formula; symmetry; functional; longitudinal sound speed [km/s]
orthorhombic HfNb3Ge4; Cmmm, no. 65; ML-DFT-r2SCAN; 5.46
triclinic NaAt·2H2O; P-1, no. 2; ML-r2SCAN+rVV10; 2.57